Estimates from a network trained on simulations for materials that may not exist

ML-r²SCAN run on RbClO4 in Fmmm finished: bulk modulus under hydrostatic loading = 16 GPa